Surrogate-model predictions

{"compound": "anatase TiO2", "system": "Y on the Ti site beside Te in place of one O atom", "method": "surrogate HSE06", "remark": "shallow levels aren't counted", "distance of the +5/+3 level below the conduction band [eV]": 2.11}